Crystal & Symmetry & System & Method & Result \\
\hline
Pt₁₂In₆Ge & R3̄, No. 148 & (112̄3) facet & ML-RPBE & adsorption energy of H by RPBE -0.45 eV \\
La₃Mg₂Zr₇Zn₆Rh₃ & P4/mbm, No. 127 & - & ML-r2SCAN & plasma frequency 2.07 eV \\